Surrogate-model predictions

crystal & method & remark & W_sep [J m-2] \\
\hline
CsCl-type TiTc(110)/tetragonal TiH2(112) interface & ML-r2SCAN+rVV10 & - & 3.86 \\
W5Si3-type V5Si3(110)/tetragonal NbRu(110) interface & ML-r2SCAN+rVV10 & - & 4.82 \\
hexagonal YSi2(10-10)/cubic Ge(111) interface & ML-r2SCAN+rVV10 & this method failed a lab check: work of separation & 1.38 \\
CrB-type TaB(010)/rhombohedral Ca2PI(0001) interface & ML-r2SCAN+rVV10 & this method failed a lab check: work of separation & 0.69 \\
CsCl-type HoRh(111)/hexagonal CdS(0001)B interface & ML-r2SCAN+rVV10 & this method failed a lab check: work of separation & 2.38 \\
CsCl-type TiRe(100)/cubic PbTe(111) interface & ML-r2SCAN+rVV10 & this method failed a lab check: work of separation & 2.26 \\
trigonal La2O3(01-11)/rhombohedral RbLuS2(0001) interface & ML-r2SCAN+rVV10 & - & 0.24 \\
cubic Cu3Au(110)/tetragonal Ba2ZrO4(110) interface & ML-r2SCAN+rVV10 & this method failed a lab check: work of separation & 1.12 \\
Ag(111) on B-ended ScB2(11−21) (aluminium diboride structure) & ML-r2SCAN+rVV10 & this method has passed no lab check, and failed one on pairs that react & 2.28 \\
I4/mcm Nb5Ge3(110) on P63mc AlN(10-10) & ML-r2SCAN+rVV10 & this method failed a lab check: work of separation & 2.87 \\
I4/mmm NbPd3(001) on Im-3m Cs(100) & ML-r2SCAN+rVV10 & - & 1.31 \\
Fm-3m TaC(100) on F-43m AgI(110) & ML-r2SCAN+rVV10 & this method failed a lab check: work of separation & 0.75 \\